These calculated values have been blurred a little, so none is exact

[approximate HSE] alpha-aluminum(III) oxide, C atom occupying an Al lattice site next to a Si atom occupying an Al lattice site (C(Al)–Si(Al)): charge-state transition level (+3/+2) referenced to the VBM = -0.11 eV
[approximate HSE] monoclinic hafnium(IV) oxide [P21/c, #14], Mg atom occupying a Hf lattice site next to a Nb atom occupying a Hf lattice site (Mg(Hf)–Nb(Hf)): E_b (isolated defects minus complex) for Mg(Hf)′′ + Nb(Hf)^{•} → (Mg(Hf)-Nb(Hf))′ = 0.71 eV